A fitted model's guesses:

[ML-DFT-HSE06] RbClO4 (rubidium perchlorate) (space group F-43m, no. 216): electronic part of the relative permittivity (ε_el) = 1.99
[ML-DFT-HSE06] Ba2AlSbS5 (space group Cmc21): electronic part of the relative permittivity (ε_el) = 5.87